Predictions of a model fitted to DFT for known or invented materials (not first-principles results).

Calculations on Y₂Ir₂In (P4/mbm) with ML-r²SCAN, from the Fermi surface yield a mean plasma frequency of 3.62 eV.

With ML-r²SCAN+rVV10, we obtain for Sr₀.₇₆P₀.₁₉La₀.₀₅O₁.₃₁ glass (remark: a learned potential made the glass) a density of 4.41 g/cm³.

Calculations on a Ba₂GeO₃(001) slab (P2₁/c) with ML-r2SCAN yield an ionization potential of 3.20 eV.

With ML-r2SCAN, we obtain for Rb4EuBe2AsF16 (R-3m) a mean electron mass of 35 electron masses.

Calculations on a V₂SiC(310) slab (Fd3̄m) with an ML model of the study of adsorption in HSE06 (starting from r²SCAN's structures) yield an adsorption energy of O by HSE06 of -1.42 eV.

Calculations on K₂ScNpTe₄ (P2/m) with ML-HSE06 yield an estimated band gap of 1.36 eV.

Calculations on LiMn₂Pd₃ (R3) with ML-r2SCAN yield an estimated band gap of 0.00 eV.

With ML-r2SCAN, we obtain for a Nd₂C₂Se(110) slab (C2/c) a surface energy of 0.81 J/m².

Calculations on a GdRh₅(112̄3) slab (P6/mmm) with ML-RPBE yield an adsorption energy of H by RPBE of -0.65 eV.

Calculations on CsTl2YF6 (P21) with ML-HSE06 yield an electronic permittivity of 2.58.

Calculations on a C₅H₆O₆W(011) slab (P2₁/c) (from the bulk band edges) with ML-HSE06 yield an ionization potential of 7.55 eV.

With ML-r²SCAN+rVV10, we obtain for RbLiHfTeO₆ (R3) a shear modulus of 66 GPa.

Calculations on CdSnAsP (I2₁2₁2₁) with ML-r²SCAN and r²SCAN+rVV10 yield a static permittivity of 15.2.

Calculations on AlTl on amorphous SiO2 with ML-r2SCAN (remark: a learned potential made the glass; this method failed a lab check) yield an effective work function of 3.79 eV.

With ML-r²SCAN+rVV10, we obtain for CsRbK2OBr2 (I4mm) a mean electron mass of 0.41 electron masses.

With ML-r2SCAN, we obtain for ZrAg₅ (P4₃32) a plasma frequency of 3.11 eV.

With ML-r²SCAN+rVV10, we obtain for BaMo₆Te₈ (R3̄) a plasma frequency of 1.08 eV.

Calculations on Fr₂As₁₂H₁₂ (Fm3̄) with ML-r2SCAN yield an estimated band gap of 2.27 eV.

With ML-r²SCAN on a learned potential's paths, we obtain for Sr migration by the vacancy mechanism in SrZrO3 (Pnma) (charge: 2, path: the easiest) a migration barrier of 3.36 eV.

Calculations on the (111) surface of Sr2C2Te (C2/m) with ML-r2SCAN yield an ionization potential of 4.53 eV.

Calculations on 1L-MoSi₂N₄/Ru(101̄0) with ML-r²SCAN+rVV10 yield a unrelaxed work of separation of 0.62 J/m².

With ML-r²SCAN+rVV10, we obtain for La₃In₃Te₁₀Au₂ (P2₁) a mean electron mass of 0.53 electron masses.

With ML-r2SCAN, we obtain for silicon magnesium boron oxynitride glass (Mg/(Si+Mg+B) = 0.32, B/(Si+Mg+B) = 0.06, N/(N+O) = 0.37) (remark: a learned potential made the glass) a static dielectric constant of 7.6.

With ML-HSE06, we obtain for CsAgUS₃ (Cmcm) an estimated band gap of 2.30 eV.